# Machine-learning estimates for known or invented materials (not first-principles results)

With ML-r²SCAN, we obtain for Cu3Ga2O12Rh2Y (space group Pn-3) a high-frequency dielectric constant of 13.6. Calculations on ZnTiO3(10−14) with a Cd(0001) overlayer with ML-r²SCAN+rVV10 (remark: this method failed a lab check) yield an interfacial cleavage energy of 0.55 J m⁻². Calculations on Y4Pd3P (space group Pmm2) with ML-r²SCAN yield a compression modulus of 90 GPa. With ML-r²SCAN, we obtain for a Ga3Hf4N3Y2(100) slab (space group Cmcm) a surface energy γ of 1.82 J m⁻². Calculations on AuCa2Pt3Ta2 (space group P4/mmm) with ML-r²SCAN yield a plasma energy of 4.44 eV. Calculations on a C3HfNNb2Ta(111) slab (space group P4/mmm) with ML-r²SCAN yield a surface energy γ of 2.12 J m⁻². With ML-r²SCAN+rVV10 with HSE06 band edges, we obtain for SrF2(110) with a Cd(0001) overlayer a Schottky barrier to the conduction band of 3.66 eV. With ML-r²SCAN, we obtain for InNi2O6Rh (space group R3) a predicted Eg of 0.00 eV. Calculations on an AgTaO3/LaLu0.25Sc0.75O3 heterostructure, pseudomorphic on CaZrO3(001) with an ML model of a dielectric-dependent hybrid+SOC (remark: this method failed a lab check) yield a valence band step from LaSc0.75Lu0.25O3 to AgTaO3 of 0.35 eV. Calculations on a MnSc2Se4(10-1) slab (space group C2/m) (from the bulk band edges) with ML-r²SCAN yield a VBM depth below vacuum of 5.28 eV. With ML-r²SCAN+rVV10 with HSE06 band edges, we obtain for a bromine monovacancy in potassium hexabromotellurate (space group P21/c) (remark: further charges may be stable) a (0/1+) charge transition level above the VBM of 1.36 eV. With ML-r²SCAN+rVV10, we obtain for bilayer MnBi2Te4 (remark: this method failed a lab check) a reversible work of separation per unit interface area of 0.301 J m⁻². With ML-r²SCAN+rVV10, we obtain for GaAs metallic glass (atomic ratio Ga:As = 87:13) (remark: a learned potential made the glass) a mass density of 5.63 g/cm^3. With ML-r²SCAN, we obtain for K4PtO4 (space group C2/m) a predicted Eg of 0.32 eV. Calculations on LiCl(110) with a La(001) overlayer with ML-r²SCAN+rVV10 (remark: this method failed a lab check) yield an interfacial cleavage energy of 0.61 J m⁻². With ML-r²SCAN+rVV10, we obtain for a neutral Te vacancy in TbHg3Te3 (space group R-3) (Te-rich) an E_f of 1.53 eV.